These calculated values have been blurred a little, so none is exact

| Formula | Space group | Case | Theory | Remark | Result |
|---|---|---|---|---|---|
| alpha-quartz SiO2 | P3221 | nearest-neighbor pair of the O vacancy and P at a Si site | approximate HSE06 | - | thermodynamic 0/-1 level above the valence band 6.07 eV |
| zinc-blende GaAs | - | +1 state of Au(i) | approximate r2SCAN | - | migration barrier (in all three dimensions) 0.12 eV |
| In0.5Ga0.5As, with In and Ga in alternate (001) planes (the real alloy is mostly random) | - | interstitial He carrying total charge 0 | approximate r2SCAN | - | diffusion barrier (within the (0 0 1) plane) 0.48 eV |
| 4H-SiC | - | Ge on Si's site next to Sc on Si's site | approximate HSE06 | - | binding energy of the complex formed via Ge_Si(0) + Sc_Si(-1) → Ge_Si–Sc_Si(-1) 0.19 eV |
| hexagonal La2O3 | - | N in place of one O atom | approximate HSE06 | N_O(+4) may not be converged; the host may rearrange around N_O(+2) | transition level above valence band (+4/+2) 2.05 eV |
| rock-salt MgO | - | nearest-neighbour configuration of the Ti-on-Mg substitution and the Ga-on-Mg substitution | approximate HSE06 | - | reaction energy gain for Ga_Mg(+1) + Ti_Mg(0) → Ga_Mg–Ti_Mg(+1) 0.25 eV |
| c-BN | - | H_i defect next to the B monovacancy | approximate HSE06 | v_B(-3) may not be converged | fixed-charge binding energy (q = -2) 7.32 eV |
| monoclinic ZrO2 | P21/c | Al_Zr-Hf_Zr complex | approximate HSE06 | - | complex binding energy for total charge 0 -0.31 eV |
| hafnon, HfSiO4 | - | single Ti atom replacing Hf with the Si monovacancy as its nearest neighbour | approximate HSE06 | Ti_Hf–v_Si can rearrange into a lower defect; v_Si can rearrange into a lower defect | energy released by the reaction Ti_Hf(0) + v_Si(-1) → Ti_Hf–v_Si(-1) 0.58 eV |
| cubic CaF2 | - | F vacancy next to a F vacancy | approximate HSE06 | - | thermodynamic charge transition level (+1/0) from the valence band 7.39 eV |
| β-Si3N4 | P63/m | Al atom occupying a Si site paired with B on the Si site | approximate HSE06 | - | transition level for -1/-2 relative to the VBM 1.77 eV |
| crystalline InGaZnO4, with Ga and Zn ordered in rows | - | Ga_Zn substitution paired with a vacant Zn site | approximate HSE06 | - | binding energy (positive if they attract) (Ga_Zn(+1) + v_Zn(-2) → Ga_Zn–v_Zn(-1)) 1.08 eV |
| diamond cubic Si | - | interstitial Fe and substitutional Sn on the Si site on neighbouring sites | approximate HSE06 | - | energy released by the reaction Sn_Si(0) + Fe_i(+1) → Sn_Si–Fe_i(+1) 0.35 eV |
| corundum (Al2O3) | - | C atom occupying an O site next to Si replacing an Al atom | approximate HSE06 | the host may rearrange around C_O–Si_Al(+7); C_O–Si_Al(+7) may not be converged; C_O(+6) may not be converged | reaction energy gain for C_O(+6) + Si_Al(+1) → C_O–Si_Al(+7) -2.23 eV |
| hexagonal GaN | - | S on N's site next to Sn on Ga's site | approximate HSE06 | - | binding energy for E_F pinned at mid-gap -0.7 eV |
| quartz-type GeO2 | - | Si_Ge-V_O complex | approximate HSE06 | - | binding energy of the neutral pair -1.07 eV |
| C | Fd-3m | S substituting for C beside substitutional As on the C sublattice | approximate HSE06 | As_C–S_C(+1) has rearranged away from the named sites; the host may rearrange around As_C–S_C(+1) | thermodynamic +2/+1 level above the valence band 1.55 eV |
| rutile SnO2 | - | +3 state of Fe on interstitial sites, unpaired electrons: 5 | approximate r2SCAN | - | migration barrier (along [0 0 1]) 0.16 eV |
| 3C-GaP | - | Cd in place of one Ga atom next to a P vacancy | approximate HSE06 | - | charge transition level (-1/-2) below the conduction band minimum 0.3 eV |
| zinc-blende InP | - | nearest-neighbor pair of zinc in place of one indium atom and nitrogen on the phosphorus site | approximate HSE06 | - | binding energy, neutral complex from neutral partners -0.18 eV |
| 2H-WSe2 | P63/mmc | complex of Ta in place of one W atom and a W vacancy | approximate HSE06 | at or just beyond a band edge in HSE06 | ε(+1/0) referenced to the valence band edge 0.61 eV |
| zinc-blende ZnTe | - | P on Te's site next to interstitial H | approximate HSE06 | - | binding energy (positive if they attract) (between neutral defects) 2.94 eV |
| HfZrO4 | Pc | Ta on the Hf site paired with substitutional Y on the Zr sublattice, an ordered alloy | approximate HSE06 | some electrons of Ta_Hf–Y_Zr(-3) may be the host's own; some electrons of Ta_Hf–Y_Zr(-4) may be the host's own | distance of the -3/-4 level below the conduction band -0.07 eV |
| bulk 2H-MoS2 | - | C at a S site | approximate HSE06 | - | ε(-1/-2) − E_V 1.4 eV |
| Si2N2O | Cmc21 | interstitially diffusing Ge [0], orthorhombic | approximate r2SCAN | - | activation energy for migration (along [0 0 1]) 1.19 eV |
| polar orthorhombic HfO2 | - | oxygen vacancy | approximate HSE06 | - | +1/0 ionization level above the VBM 3.3 eV |
| monoclinic Ga2O3 | - | Ge atom occupying a Ga site next to Hf substituting for Ga | approximate HSE06 | - | neutral-state association energy -0.73 eV |
| cuprite Cu2O | - | Na_Cu-Na_Cu pair | approximate HSE06 | - | neutral complex dissociation energy 0.14 eV |
| zinc-blende SiGe | F-43m | P on the Si site next to Sb substituting for Si, an ordered alloy | approximate HSE06 | P_Si(+1) can rearrange into a lower defect | energy released by the reaction P_Si(+1) + Sb_Si(+1) → P_Si–Sb_Si(+2) -0.02 eV |
| TiO2 | I41/amd | mobile interstitial Mg in charge state +2, anatase | approximate r2SCAN | - | migration energy (in all three dimensions) 1.16 eV |
| bixbyite Y2O3 | - | Ge_Y-V_Y pair [-2] | approximate r2SCAN | - | rate-limiting migration barrier (in all three dimensions) 2.24 eV |
| wurtzite AlN | P63mc | C occupying one N site immediately neighbouring a single Al vacancy | approximate HSE06 | C_N–v_Al(+2) can rearrange into a lower defect; C_N–v_Al(+2) may not be converged; C_N–v_Al can rearrange into a lower defect; v_Al can rearrange into a lower defect | energy gain upon C_N(+1) + v_Al(+1) → C_N–v_Al(+2) 5.58 eV |